Neural-network predictions for real and hypothetical materials

crystal & space group & method & result \\
\hline
NiCuHfO5 & Pna2_1 & ML-r²SCAN+U+rVV10 & spontaneous magnetization 0.030 T \\
Sc2InS & Cmcm & ML-r²SCAN & ε2^inter(0.5 eV) 38.9 \\
TbCrMn & I2_12_12_1 & ML-r²SCAN & E_coh 3.67 eV atom⁻¹ \\
WCo3 & P-6m2 & ML-r²SCAN & 700–1350 nm absorption cross section per volume of a sphere in water in the small-particle limit 2.76 μm²/μm³ \\
NbPPdPt & C2/m & ML-r²SCAN & stiffness coefficient c33 309 GPa \\
Ag4HfS4 & I-42m & ML-r²SCAN shifted to the HSE06 gap & real part of the complex refractive index at 589 nm 2.61 \\
Ta2Rh6Ir & C2/m & ML-r²SCAN & Fermi-level density of states 0.77 per eV per atom \\
Fe6ReGaGe2 & Fm-3m & ML-r²SCAN & color coordinate L* 79.6 \\
CuPaSi2S5 & P-6 & ML-r²SCAN+rVV10 & predicted lowest direct bandgap including spin-orbit interaction 0.56 eV \\
Ca2Bi2CuZnF14 & C2/c & ML-r²SCAN & spontaneous magnetization 0.053 T \\
Cr3V2O7 & P-1 & ML-r²SCAN+U shifted to the HSE06 gap & ideal solar cell efficiency η (thickness L = 0.5 μm, direct absorption) 12.7 % \\
Ti5CrV4 & P4/mmm & ML-r²SCAN & ν 0.331 \\
NaAlSeS & Cc & ML-HSE06 & predicted minimum direct energy gap 4.17 eV \\
Al2SrCl8 & C2/c & ML-r²SCAN+U+rVV10 and HSE06 & combined IR intensity of all vibrational modes 2128 km/mol \\
lithium cobalt arsenate & Pnma & ML-r²SCAN+rVV10 shifted to the HSE06 gap & static refractive index n(0) 1.81 \\
SrFe3Si2 & P6_3/mmc & ML-r²SCAN & ε1 at 633 nm -2.4 \\
HfCoCuIn & F-43m & ML-r²SCAN & normalized volume derivative of the magnetic moment, (V/M)(dM/dV) 1.11 \\
Zr4MnPt & Pnma & ML-r²SCAN & E_coh 5.66 eV atom⁻¹ \\
Rh2AgC & P6_3/mmc & ML-r²SCAN & E_coh 5.18 eV atom⁻¹ \\
Li11TiBi5 & Cm & ML-r²SCAN & phonon free energy Fph(1000 K) -374 meV atom⁻¹ \\
YNaSnO3 & Cmcm & ML-r²SCAN & predicted logarithmic volume derivative of the minimum direct bandgap 1.08 eV \\
LaIrZnGe & R3m & ML-r²SCAN & stiffness coefficient c12 96 GPa \\
Mn8Hg4Mo8C7N7 & Cmcm & ML-r²SCAN & 400–700 nm absorption cross section per volume of a sphere in water in the small-particle limit 13.2 μm²/μm³ \\
Sr4Ge2P & I4/mmm & ML-r²SCAN+rVV10 & E_coh 3.56 eV atom⁻¹ \\